A fitted model's guesses for materials that may not exist (not first-principles results):

[ML-HSEsol] ZnCd₆HgTe₈ in P4̄m2: static dielectric constant = 11